Predictions of a model fitted to DFT for known or invented materials.

[ML-r²SCAN] CaCuSb (P63mc): interband ε2 (1.5 eV) = 3.0
[ML-r²SCAN] Ti3Au2Zn4 (C2/m): interband ε2 (1.5 eV) = 27